Neural-network predictions for possibly hypothetical materials (not simulated directly):

Calculations on Sr$_{15}$YMg$_{5}$Sc$_{4}$Pd$_{12}$ (space group P4/mmm) with ML-DFT-r2SCAN yield an interband ε2 (5 eV) of 3.4.
Calculations on Sr2InSn (space group P4/mmm) with ML-DFT-r2SCAN yield an interband ε2 (5 eV) of 4.6.